Estimates, from a fitted model

Columns: ML-estimated lattice thermal conductivity [W/(m K)]; ML-estimated volume per atom [Å³]; ML-estimated enthalpy of formation from the elements [eV/atom]; ML-estimated Debye temperature [K]
Ag₂Ba₃Se₄ [C2/m]: 0.92, 29.3, -1.59, 200
BaYb₃Cr₃Cd₂Sb₁₁: 1.28, 26.1, -0.53, 180
TaCoS: 7.3, 14.12, -0.68, 360
Cu₂MnSnTe₄ [I4̄2m]: 2.57, 28.7, -0.27, 190
InNiBi₂: 1.34, 24.0, -0.09, 160
CsTb₂S₆: 2.40, 25.2, -1.66, 240
Ba₂Si₂HgSe₆S: 0.59, 28.6, -1.22, 190
Sr₂AlGaTe₅: 0.69, 32.4, -1.15, 180